Approximate values from a learned model for known or invented materials:

Crystal; Space group; Case; Method; Remark; Result
Al₄Sb₃P; P4̄3m, cubic; Sbᵢ; ML-hybrid DFT (HSE06); further charges may be stable; (1+/0) charge transition level above the VBM 0.84 eV
Rb₂VO₃; Cmce, orthorhombic; vanadium-on-Rb antisite defect; ML-hybrid DFT (HSE06); further charges may be stable; (1+/0) charge transition level above the VBM 1.97 eV
glassy Si₀.₅₃Al₀.₂₅Y₀.₂₂OxNy (N/(N+O) = 0.18); -; -; ML-r2SCAN with HSE06's shift; "a learned potential made the glass; this method failed a lab check"; estimated Tauc band gap 5.35 eV
BaTiV₂O₆; Cmc2₁, orthorhombic; -; ML-r2SCAN+U; without LO-TO splitting; ω_max(Γ) 782 cm^-1
monolayer α-In2Se3 (tetrahedral In down) on VTe2; -; -; ML-r2SCAN+rVV10 with HSE06 band edges; this method failed a lab check; n-type Schottky barrier height 0.87 eV
NaLi₁₁P₄; Pm3̄m, cubic; -; ML-hybrid DFT (HSE06); -; estimated E_gap 1.95 eV
La₂SiO₅(1̄01) with a La(111) overlayer; -; -; ML-r2SCAN+rVV10; this method failed a lab check; work of separation 1.27 J/m^2
Ti₃PdZn₂; P4mm, tetragonal; -; ML-DFT-PBEsol; -; shear modulus of elasticity 58 GPa